Surrogate-model predictions

compound	case	functional	pair binding energy (W_Hf(0) + Cr_i(+1) → W_Hf–Cr_i(+1)) [eV]
baddeleyite-type HfO2	interstitial Cr adjacent to W at a site normally held by Hf	surrogate HSE06	0.59